Compound & Symmetry & Case & Functional & Conduction band minimum below the vacuum level [eV] \\
\hline
Ba2AgPuO6(121) slab & I4/m & from the bulk band edges & ML-r²SCAN+U & 4.21 \\